## TiN(001) deposited on spinel-structured MgGa2O4(001)
ML-r2SCAN+rVV10 with HSE06 band edges results
ΦBn: 0.5 eV

## Cu3Au(111) on YF3(001) (β-YF3 structure)
ML-r2SCAN+rVV10 with HSE06 band edges results
ΦBn: 4.6 eV

## CuPd(110) deposited on monazite-structured LaPO4(001)
ML-r2SCAN+rVV10 with HSE06 band edges results
ΦBn: 3.7 eV

## NiAl(110) deposited on scheelite-structured HfGeO4(112)
ML-r2SCAN+rVV10 with HSE06 band edges results
ΦBn: 2.5 eV

## CuZn(110) deposited on litharge-structured SnO(001)
ML-r2SCAN+rVV10 with HSE06 band edges results
ΦBn: -0.3 eV

## Au(111) deposited on spinel-structured MgAl2O4(001)
ML-r2SCAN+rVV10 with HSE06 band edges results
ΦBn: 4.0 eV

## AgMg(110) deposited on Hf-terminated orthorhombic perovskite-structured SrHfO3(010)
ML-r2SCAN+rVV10 with HSE06 band edges results
ΦBn: 1.8 eV

## Os(0001) on Sr-ended SrHfO3(101) (orthorhombic perovskite structure)
ML-r2SCAN+rVV10 with HSE06 band edges results
ΦBn: 2.8 eV

## Al3Sc(111) on Na2O(110) (antifluorite structure)
ML-r2SCAN+rVV10 with HSE06 band edges results
ΦBn: 0.1 eV

## Re(0001) deposited on Si3N4(10−10) (α-silicon nitride type)
ML-r2SCAN+rVV10 with HSE06 band edges results
ΦBn: 3.9 eV

## Cu3Au(111) deposited on wurtzite-structured BeO(10−10)
ML-r2SCAN+rVV10 with HSE06 band edges results
ΦBn: 5.5 eV

## CuPd(110) deposited on lithiophosphate-structured Li3PO4(110)
ML-r2SCAN+rVV10 with HSE06 band edges results
ΦBn: 5.0 eV

## Rh(001) deposited on litharge-structured SnO(001)
ML-r2SCAN+rVV10 with HSE06 band edges results
ΦBn: 0.1 eV

## TiN(001) deposited on β-NaFeO2-structured LiGaO2(100)
ML-r2SCAN+rVV10 with HSE06 band edges results
ΦBn: 1.1 eV

## Tl(0001) deposited on scheelite-structured BaWO4(101)
ML-r2SCAN+rVV10 with HSE06 band edges results
ΦBn: 2.4 eV

## Ag(111) deposited on scheelite-structured CaWO4(112)
ML-r2SCAN+rVV10 with HSE06 band edges results
ΦBn: 1.4 eV

## Ca(001) deposited on Li-terminated γ-LiAlO2-structured LiAlO2(101)
ML-r2SCAN+rVV10 with HSE06 band edges results
ΦBn: 0.9 eV

## Bi(0001) deposited on X2 oxyorthosilicate-structured Y2SiO5(−111)
ML-r2SCAN+rVV10 with HSE06 band edges results
ΦBn: 3.3 eV

## Mo(110) deposited on β-YF3-structured YF3(111)
ML-r2SCAN+rVV10 with HSE06 band edges results
ΦBn: 3.6 eV

## TiN(001) deposited on Si-terminated X1 oxyorthosilicate-structured La2SiO5(010)
ML-r2SCAN+rVV10 with HSE06 band edges results
ΦBn: 1.2 eV

## Re(0001) deposited on rock salt-structured NaF(110)
ML-r2SCAN+rVV10 with HSE06 band edges results
ΦBn: 3.3 eV

## Mg(0001) on Sr-ended SrZrO3(101) (orthorhombic perovskite structure)
ML-r2SCAN+rVV10 with HSE06 band edges results
ΦBn: 1.1 eV

## Na(110) on GeO2(100) (rutile structure)
ML-r2SCAN+rVV10 with HSE06 band edges results
ΦBn: -0.3 eV

## Cu(111) deposited on fluorite-structured CaF2(110)
ML-r2SCAN+rVV10 with HSE06 band edges results
ΦBn: 4.6 eV